{"compound": "Mg2SbN3", "space_group": "Cmc21", "system": "Co on Sb's site", "method": "ML-r²SCAN with HSE06 band edges", "remark": "further charges may be stable", "trap level Et − Ev (0/1−) [eV]": 1.82}
{"compound": "HfO2", "space_group": "P21/c", "system": "plutonium incorporated on the hafnium sublattice (Pu_Hf)", "method": "ML-DFT-HSE06", "remark": "further charges may be stable", "trap level Et − Ev (0/1−) [eV]": 2.04}
{"compound": "BBiO3", "space_group": "Pnma", "system": "tin incorporated on the bismuth sublattice (Sn_Bi)", "method": "ML-r²SCAN with HSE06 band edges", "remark": "further charges may be stable", "trap level Et − Ev (0/1−) [eV]": 2.13}
{"compound": "CdZn3Te4", "space_group": "P-43m", "system": "lithium incorporated on the cadmium sublattice (Li_Cd)", "method": "ML-r²SCAN+rVV10 with HSE06 band edges", "remark": "further charges may be stable", "trap level Et − Ev (0/1−) [eV]": 0.07}
{"compound": "Cu2CdSiSe2S2", "space_group": "C2", "system": "antimony incorporated on the sulfur sublattice (Sb_S)", "method": "ML-DFT-HSE06", "remark": "further charges may be stable", "trap level Et − Ev (0/1−) [eV]": 1.03}
{"compound": "La2O2Se", "space_group": "P-3m1", "system": "zinc incorporated on the lanthanum sublattice (Zn_La)", "method": "ML-DFT-HSE06", "remark": "further charges may be stable", "trap level Et − Ev (0/1−) [eV]": 0.33}
{"compound": "ScOBr", "space_group": "Pmmn", "system": "oxygen-on-bromine antisite (O_Br)", "method": "ML-DD-RSH-CAM", "remark": "further charges may be stable", "trap level Et − Ev (0/1−) [eV]": 2.28}
{"compound": "CaTi2O5", "space_group": "Cmcm", "system": "vacancy on the titanium sublattice (V_Ti)", "method": "ML-r²SCAN with HSE06 band edges", "remark": "further charges may be stable", "trap level Et − Ev (0/1−) [eV]": 1.66}